1. film of amorphous Si0.6Zr0.4O1.71N0.19 on In2AsP: ML-r2SCAN with hybrid band edges (remark: a learned potential made the glass; this method failed a lab check) conduction band discontinuity (Si0.6Zr0.4O1.71N0.19 relative to In2AsP) 3.44 eV
2. PtSi2As4 in P-3, (0001)-oriented surface: ML-r2SCAN+rVV10 surface formation energy 0.24 J/m2
3. Sc2Ga2BIr7S6 in C222, (011)-oriented surface: ML-r2SCAN+rVV10 WF 4.96 eV
4. LuAu3Al7 in P-3m1: ML-r2SCAN G 61 GPa
5. TaAl2Cr4SnPd14 in P4/mmm, (101)-oriented surface: ML-RPBE RPBE-calculated carbon adsorption energy ΔE_C* 2.43 eV
6. TiAl (101)/layered boron nitride-structured BN (0001) interface: ML-r2SCAN+rVV10 with HSE06 band edges electron Schottky barrier 3.11 eV
7. film of amorphous Zr0.9Nd0.1O1.67N0.19 on 4H-SiC: ML-r2SCAN with hybrid band edges (remark: a learned potential made the glass; this method failed a lab check; 4f levels left out) conduction band discontinuity (Zr0.9Nd0.1O1.67N0.19 relative to 4H-SiC) 0.06 eV
8. Mo (110)/Sr-terminated SrSnO3 (010) interface: ML-r2SCAN+rVV10 (remark: this method failed a lab check) ideal work of separation (W_sep) 1.14 J/m2